Surrogate-model predictions

Q: What does ML-r2SCAN+rVV10 give for the cobalt(0001)/Sr-terminated orthorhombic perovskite-structured strontium zirconate (010) interface (remark: this method failed a lab check: a work of adhesion's change between two substrates)?
A: The ideal work of separation is 1.22 J/m².